- ScRh$_{3}$(110)/manganese(II) fluoride (101) contact: ML-r2SCAN+rVV10 with HSE06 band edges (remark: this method failed a lab check) electron barrier 2.27 eV
- amorphous Ta0.9La0.1O2.4 on GaN: ML-r2SCAN with hybrid band edges (remark: a learned potential made the glass; this method failed a lab check) electron barrier 1.35 eV
- lanthanum disilicide on germanium(110): ML-r2SCAN with HSE06 band edges (remark: this method failed a lab check) electron barrier 0.63 eV
- BCa$_{2}$Ni$_{9}$ [P6/mmm]: ML-r2SCAN meta-GGA formation energy -0.16 eV per atom
- Bi$_{2}$Cu$_{2}$La [P4/nmm], (113) facet: ML-BEEF-vdW, on RPBE's structures adsorption energy of H by BEEF-vdW -0.21 eV
- alpha-tantalum, single antimony impurity atom: ML-r2SCAN meta-GGA heat of solution from its element -0.46 eV
- LaYN2 [R-3m], (10-11) surface: ML-r2SCAN meta-GGA surface energy 1.27 J/m²
- Hg$_{3}$Ni$_{20}$P$_{6}$ [Fm$\bar{3}$m]: ML-r2SCAN meta-GGA mean linear thermal expansion at 300 K 13.5 ppm/K
- BaSi7N10 [Pc]: ML-r2SCAN meta-GGA (remark: without LO-TO splitting) highest zone-center phonon 1188 cm⁻¹
- TlAlS2 [R-3m], (0001) surface: ML-DFT (PBEsol) ionization energy 4.17 eV
- InLaO$_{7}$Ta$_{5}$ [Fmm2]: ML-r2SCAN meta-GGA shear modulus 98 GPa
- RbK2LaV2O8 [P-3m1]: ML-r2SCAN meta-GGA (remark: without LO-TO splitting) highest zone-center phonon 950 cm⁻¹